Al9Cr2Ir3V6 (space group P2_1/m, No. 11) by ML-DFT-r2SCAN -> ε2^inter(3 eV) 17.0